crystal	symmetry	case	method	remark	result
FeO(OH) in bilayer form	-	-	ML-r2SCAN+rVV10	this method failed a lab check	work of separation 0.912 J m-2
orthorhombic Rb2P3 (111)/rhombohedral Al2O3 (01-12) junction	-	-	ML-r2SCAN+rVV10 with HSE06 band edges	-	valence band discontinuity ΔEv (positive if higher in Rb2P3) 4.14 eV
BaCu3GaS4	P3_221	temp. 300 K	ML-DFT (r2SCAN)	-	isotopically pure lattice thermal conductivity 1.53 W m⁻¹ K⁻¹
InHfSbS5	Cm	-	ML-r2SCAN+rVV10	-	effective mass of electrons 0.65 m_0
WAlN glass (atomic ratio W:Al:N = 71:13:16)	-	-	ML-DFT (r2SCAN)	a learned potential made the glass; the modulus is about 15% above a fully relaxed glass's	modulus of elasticity 222 GPa
Hf3V2CrN3	P2	-	ML-DFT (PBEsol)	-	G-modulus 143 GPa
(010)-oriented BaSn2O3 surface	Pnma	-	ML-r2SCAN+rVV10	-	IP 4.49 eV
In0.3125Al0.0625Ga0.625As/GaAs, (001) orientation, at the in-plane lattice constant of AlAs0.6875P0.3125	-	-	ML-HSE06 + spin-orbit coupling	this method failed a lab check	conduction band discontinuity ΔEc (positive if higher in GaAs) 0.24 eV